# Predictions of a model fitted to DFT for known or invented materials (not simulated directly)

Sr2As2O7 (P2_1/c) was studied in ML-r²SCAN, where its estimated band gap Eg equals 4.37 eV.